A fitted model's guesses for materials that may not exist.

According to ML-r2SCAN+U, the (1 1 0) facet of Mo<sub>2</sub>RhO<sub>6</sub> (P-1) (from the bulk band edges) has an E<sub>vac</sub> − E<sub>VBM</sub> of 6.0 eV.
At the ML-r²SCAN level, the (31-1) surface of Ca5VWN7 (C2/c) (from the bulk band edges) shows an E<sub>vac</sub> − E<sub>VBM</sub> of 3.1 eV.
According to ML-r2SCAN+rVV10, the (2 0 -1) facet of Rb<sub>6</sub>H<sub>5</sub>I (C2/m) (from the bulk band edges) has an E<sub>vac</sub> − E<sub>VBM</sub> of 3.9 eV.
According to ML-HSE, the (0001) facet of ordered K<sub>0.5</sub>Li<sub>1.5</sub>S (P-3m1) (from the bulk band edges) has an E<sub>vac</sub> − E<sub>VBM</sub> of 3.1 eV.
According to ML-r2SCAN+rVV10, the (1 -1 1) facet of C<sub>24</sub>H<sub>48</sub>N<sub>2</sub>O<sub>2</sub> (P-1) (from the bulk band edges) has an E<sub>vac</sub> − E<sub>VBM</sub> of 5.1 eV.
At the ML-r²SCAN level, the (0 0 1) facet of Al<sub>4</sub>Y<sub>2</sub>Ca<sub>6</sub>O<sub>15</sub> (C2) (from the bulk band edges) shows an E<sub>vac</sub> − E<sub>VBM</sub> of 4.9 eV.
At the ML-HSE level, the (2 0 -1) facet of Be<sub>2</sub>Ac<sub>2</sub>O<sub>5</sub> (C2/c) (from the bulk band edges) shows an E<sub>vac</sub> − E<sub>VBM</sub> of 5.9 eV.
According to ML-r²SCAN, the (0 1 0) facet of Rh<sub>2</sub>MnLi<sub>2</sub>Se<sub>6</sub> (C2/m) (from the bulk band edges) has an E<sub>vac</sub> − E<sub>VBM</sub> of 5.4 eV.
At the ML-HSE level, the (1 0 1) facet of BeGeSb<sub>2</sub> (I-42d) (from the bulk band edges) shows an E<sub>vac</sub> − E<sub>VBM</sub> of 4.4 eV.
At the ML-HSE level, the (1 0 -2) facet of WMgF<sub>5</sub> (C2/c) (from the bulk band edges) shows an E<sub>vac</sub> − E<sub>VBM</sub> of 6.2 eV.
At the ML-HSE level, the (0 0 1) facet of C<sub>15</sub>H<sub>10</sub>Cl<sub>2</sub>O (P-1) (from the bulk band edges) shows an E<sub>vac</sub> − E<sub>VBM</sub> of 5.8 eV.
At the ML-r2SCAN+rVV10 level, the (0 1 0) facet of ordered Sn<sub>0.5</sub>Ge<sub>0.5</sub>Te (Pm) (from the bulk band edges) shows an E<sub>vac</sub> − E<sub>VBM</sub> of 4.2 eV.
According to ML-HSE, the (14-50) surface of HAsF6 (R-3) (from the bulk band edges) has an E<sub>vac</sub> − E<sub>VBM</sub> of 12.1 eV.
At the ML-r²SCAN level, the (2 0 1) facet of MgH<sub>2</sub> (P4<sub>2</sub>/mnm) (from the bulk band edges) shows an E<sub>vac</sub> − E<sub>VBM</sub> of 6.5 eV.
According to ML-HSE, the (10-11) facet of MgCa<sub>2</sub>SrSi<sub>2</sub>O<sub>8</sub> (P-3) (from the bulk band edges) has an E<sub>vac</sub> − E<sub>VBM</sub> of 5.9 eV.
According to ML-HSE, the (01-12) facet of PbZrB<sub>2</sub>O<sub>6</sub> (R-3c) (from the bulk band edges) has an E<sub>vac</sub> − E<sub>VBM</sub> of 7.8 eV.